ML-DFT-r2SCAN predicts that Ni5Fe (space group Cmmm, orthorhombic) has an ω_max of 306 cm⁻¹.
ML-DFT-r2SCAN gives V10Ti5Li9O24 (space group R-3m, rhombohedral) an electron spin polarisation at ε_F of -22 %.
ML-DFT-r2SCAN predicts that Bi2TlO4I (space group P4/mmm, tetragonal) has a largest phonon band gap of 10 cm⁻¹.
ML-r2SCAN+U gives Sr3VB3O9 (space group R-3, rhombohedral) a μ_0M of 0.123 T.